Learned estimates of DFT results for possibly hypothetical materials.

## ML ZrSe$_{2}$ in contact with As(01-12)
ML-r2SCAN+rVV10 with HSE06 band edges results
remark: this method failed a lab check
φ$_{Bn}$: 0.2 eV

## ML MoTe$_{2}$ in contact with AuAl$_{2}$(111)
ML-r2SCAN+rVV10 with HSE06 band edges results
remark: this method failed a lab check
φ$_{Bn}$: 0.5 eV